# Approximate values from a learned model for known or invented materials (not simulated directly)

ML-r²SCAN run on Cs3HgH5 (space group No. 216) finished: shear modulus of elasticity = 6 GPa
ML-PBEsol run on AcV3GeP3Ir3 (space group No. 38) finished: shear modulus of elasticity = 87 GPa